Machine-learning estimates, not calculations

ML-r2SCAN+rVV10 predicts that a Be(0001) coating on V-terminated V2AlC(0001) (remark: this method has passed no lab check, and failed one on pairs that react) has a work of separation of 4.66 J/m².
ML-r2SCAN+rVV10 gives a Ba3In2O6(001)/GaPO4(0001) junction a work of separation of 1.65 J/m².
ML-r2SCAN+rVV10 predicts that a LaCuO3(10-14)/cubic Pr2O3(110) junction (remark: this method failed a lab check: work of separation) has a work of separation of 2.58 J/m².
ML-r2SCAN+rVV10 predicts that a ScPt(111)/Ta(100) junction has a work of separation of 3.97 J/m².